At the ML-r²SCAN + spin-orbit coupling level, Ba6ThO8 [Fm-3m] shows a conduction-band spin splitting of 0.0 meV.

According to ML-r²SCAN+rVV10, glassy (Ga2O3)0.333(SnO2)0.387(GeO2)0.28 (remark: a learned potential made the glass) has an average distance between bonded atoms of 1.938 angstrom.